* Si$_{13}$Zn$_3$ in P6$_3$/mmc, paired Si-on-Zn and Zn-on-Si antisites, charge: 0: ML-r²SCAN energy cost of swapping two nearby atoms 0.49 eV
* CoAlO$_3$ in R32, Pd$_{\mathrm{Al}}$ center, under the most favorable growth conditions for the defect: ML-r2SCAN with HSE06 band edges (remark: further charges may be stable) E$_{form}$ (E$_F$ at midgap) 1.41 eV
* glassy Ga$_{11}$Te$_9$Se$_{80}$ (at.%): ML-r2SCAN with HSE06's shift (remark: a learned potential made the glass; this method failed a lab check) estimated Tauc gap energy E$_T$ 1.14 eV
* Zr3Au2Zn in P4/mmm: ML-r²SCAN estimated energy band gap 0.00 eV
* glassy La$_2$O$_3$–HfO$_2$–Ta$_2$O$_5$ (36.1 mol% La$_2$O$_3$, 49.6 mol% HfO$_2$, 14.3 mol% Ta$_2$O$_5$): ML-r2SCAN+rVV10 (remark: a learned potential made the glass) formation energy E$_f$ -3.65 eV/atom
* Rb$_2$ZnSiH$_6$ in P6$_3$mc: ML-r²SCAN m$_h$* 2.17 m_0
* a-HfO$_2$ covered by crystalline Ti$_3$Ru: ML-r²SCAN (remark: a learned potential made the glass) unrelaxed W$_{sep}$ 4.19 J/m^2
* Ce$_2$RhIn$_8$ in P4/mmm: ML-r²SCAN bare plasma frequency ω$_{pl}$ 3.42 eV
* HoAs(100)/CdO(100) interface: ML-r2SCAN+rVV10 with HSE06 band edges (remark: this method failed a lab check; 4f levels left out) electron barrier height -0.93 eV
* AgZn2GaSe4 in I-42m, H on Se's site, in the growth that favours it most: ML-r2SCAN with HSE06 band edges (remark: further charges may be stable) E$_{form}$ (E$_F$ at midgap) 2.01 eV
* RbK₂PtO₂ in Pnnm, no. 58: ML-r²SCAN bulk modulus B 32.2 GPa
* BGa$_3$As$_4$ in P$\bar{4}$3m, paired Ga-on-B and B-on-Ga antisites, charge: 0: ML-r2SCAN+rVV10 energy cost of swapping two nearby atoms -0.03 eV
* Zn$_6$GaBi$_2$Pt$_3$Au$_3$(11$\bar{2}$0) slab in P3m1: ML-GGA-PBEsol work function 4.54 eV
* amorphous Si96Zr4 oxynitride with 23% N: ML-r2SCAN+rVV10 (remark: a learned potential made the glass) Young's modulus (Y) 103 GPa
* Ta$_5$V$_3$ in C2/m: ML-r²SCAN estimated energy band gap 0.00 eV
* Al$_{32}$O$_{47}$Se in C2: ML-B3LYP E$_f$ -3.21 eV/atom
* YAlCu$_5$BiO$_7$(001) slab in P$\bar{1}$, from the bulk band edges: ML-r2SCAN+U valence band maximum below the vacuum level 4.47 eV
* Y contact to BAs(110): ML-r²SCAN γ$_{int}$ -2.76 J/m^2
* SrHgTe$_2$(111) slab in P2$_1$/c: ML-r2SCAN+rVV10 valence band maximum below the vacuum level 5.01 eV
* BiTeBr (bismuth tellurium bromide) in P3m1, at 300 kelvin: ML-r2SCAN+rVV10 lattice thermal conductivity without isotope scattering 2.24 W/mK
* TaPt$_2$ contact to Si(001): ML-r2SCAN with HSE06 band edges (remark: this method failed a lab check) electron barrier height 0.63 eV
* glassy HfO$_2$–WO$_3$–Y$_2$O$_3$ (73.9 mol% HfO$_2$, 17.4 mol% WO$_3$, 8.7 mol% Y$_2$O$_3$): ML-r2SCAN+rVV10 (remark: a learned potential made the glass) Young's modulus (Y) 115 GPa
* InAlP (62.5% In)/In$_{0.25}$Al$_{0.5625}$Ga$_{0.1875}$As$_{0.3125}$P$_{0.6875}$ interface grown on GaAs(001): ML-HSE06 + spin-orbit coupling (remark: this method failed a lab check) conduction band discontinuity ΔE$_c$ (positive if higher in In$_{0.25}$Al$_{0.5625}$Ga$_{0.1875}$As$_{0.3125}$P$_{0.6875}$) -0.15 eV
* FrHg2Bi in Pmmn: ML-HSE06 estimated energy band gap 0.00 eV
* CoRhAs2 in P-3m1, (10-10) surface: ML-RPBE E$_{ad}$ of O using RPBE 1.21 eV
* HfRu$_2$P$_2$(21$\bar{3}$0) slab in P3$_2$21: ML-r²SCAN surface energy 1.82 J/m^2
* CdCuO$_2$(O$_2$) in P$\bar{1}$, (110) surface, from the bulk band edges: ML-r²SCAN valence band maximum below the vacuum level 5.62 eV
* amorphous Al74Zr26 oxynitride with 43% N: ML-r2SCAN with HSE06's shift (remark: a learned potential made the glass; this method failed a lab check) estimated Tauc gap energy E$_T$ 3.82 eV
* SrAl$_2$Te$_4$ in Pmmn: ML-HSE06 E$_f$ -0.96 eV/atom
* Zn2TiO4 in P4122, Cl on O's site: ML-HSE06 (remark: further charges may be stable) trap level E$_t$ − E$_v$ (+1/0) 3.58 eV
* Ga$_3$Sn$_2$ in Pnma, paired Ga-on-Sn and Sn-on-Ga antisites, charge: 0: ML-r²SCAN energy cost of swapping two nearby atoms 0.17 eV
* a-Si$_{0.7}$Y$_{0.3}$O$_{1.59}$N$_{0.18}$/single-layer WSe$_2$ interface: ML-r2SCAN with hybrid band edges (remark: a learned potential made the glass; this method failed a lab check) electron barrier height 1.97 eV